# Learned estimates of DFT results for possibly hypothetical materials

Calculations on a-Ta2O5–BaO (35.1 mol% Ta2O5, 64.9 mol% BaO) with ML-r2SCAN with HSE06's shift (remark: a learned potential made the glass; this method failed a lab check) yield an estimated Tauc-plot optical bandgap of 5.3 eV.
With ML-DFT (r2SCAN), we obtain for LiY5O8 (F-43m) a direction-averaged phonon thermal conductivity of the isotopically pure crystal at room temperature from the Boltzmann transport equation with r2SCAN of 7 W/m·K.
With ML-DFT (r2SCAN), we obtain for Cs2CaBeCl6 (Fm-3m) a G-modulus of 15 GPa.
Calculations on LiCd2GaSi2Te5 (I-4) with ML-DFT (r2SCAN) yield an incompressibility of 35 GPa.